Values estimated by a neural network for materials that may not exist (not first-principles results).

ZrZn2In (P4/mmm)
functional: ML-DFT-PBEsol
formation energy per atom: -0.3 eV per atom

CrB/InGaP2 (001) Schottky contact
functional: ML-DFT-r2SCAN
energy per unit interface area: 1.8 J/m2